Surrogate-model predictions

ML-estimated r2SCAN+rVV10 gives R-3 ZnSnF6(11-20) on Fm-3m Rb2Se(111) a work of separation of 0.6 J/m². ML-estimated r2SCAN+rVV10 predicts that Cs2ZrCl6(110) [Fm-3m] on top of RbTmO2(10-14) [R-3m] has a work of separation of 0.3 J/m². ML-estimated r2SCAN+rVV10 gives RuO2(101) [P42/mnm] on top of ThIr5(10-10) [P6/mmm] a work of separation of 3.7 J/m². ML-estimated r2SCAN+rVV10 gives Fm-3m KCl(100) on R-3m Ba3Nb2O8(0001) a work of separation of 0.4 J/m². ML-estimated r2SCAN+rVV10 predicts that Pd3S(001) [Cmcm] on top of HgI2(001) [P42/nmc] (remark: this method failed a lab check: work of separation) has a work of separation of 1.2 J/m². ML-estimated r2SCAN+rVV10 predicts that 4H SiC(0001)B on top of LiO(0001) [P63/mmc] has a work of separation of 4 J/m². ML-estimated r2SCAN+rVV10 gives Ba2MgWO6(110) [Fm-3m] on top of LaOF(100) [P4/nmm] a work of separation of 1 J/m². ML-estimated r2SCAN+rVV10 gives TaRu(110) [P4/mmm] on top of Ag2O3(010) [Fdd2] (remark: this method failed a lab check: work of separation) a work of separation of 8.3 J/m². ML-estimated r2SCAN+rVV10 gives Ti(0001) on NbSi2(0001) (C40 type) (remark: this method has passed no lab check, and failed one on pairs that react) a work of separation of 4.6 J/m². ML-estimated r2SCAN+rVV10 gives Cs2PbCl6(100) [Fm-3m] on top of GeAsSe(001) [Pnna] a work of separation of 0.1 J/m². ML-estimated r2SCAN+rVV10 predicts that MgO2H2(0001) [P-3m1] on top of WSe2(0001) [P63/mmc] has a work of separation of 0.2 J/m². ML-estimated r2SCAN+rVV10 predicts that BaMoO3(100) [Pm-3m] on top of FeB(110) [Pnma] has a work of separation of 2.8 J/m². ML-estimated r2SCAN+rVV10 predicts that Im-3m Cr(110) on F-43m ZnTe(110) (remark: this method failed a lab check: work of separation) has a work of separation of 1.8 J/m². ML-estimated r2SCAN+rVV10 gives Yb(111) [Fm-3m] on top of TiH2(101) [I4/mmm] a work of separation of 1.6 J/m². ML-estimated r2SCAN+rVV10 gives LaMg3(110) [Fm-3m] on top of InP(110) [F-43m] (remark: this method failed a lab check: work of separation) a work of separation of 1.7 J/m². ML-estimated r2SCAN+rVV10 predicts that WB(001) [I41/amd] on top of Pt2Ge3(100) [Pnma] has a work of separation of 2.9 J/m².